Estimates for ideal, clean interfaces

Sb₂Te(0001)/CuAlS₂(110); ML-r²SCAN+rVV10 (remark: this method failed a lab check: work of separation); ideal work of separation: 0.36 J m-2
interface between Ca(001) and bixbyite-type Sc₂O₃(110); ML-r²SCAN+rVV10 (remark: this method failed a lab check: a work of adhesion's change between two substrates); ideal work of separation: 1.2 J m-2
P63/mmc PdTe(0001) on P4/mmm MnAl(201); ML-r²SCAN+rVV10; ideal work of separation: 2.64 J m-2
PtCoO₂(011̄2)/BaPbO₃(121); ML-r²SCAN+rVV10 (remark: this method failed a lab check: work of separation); ideal work of separation: 1.92 J m-2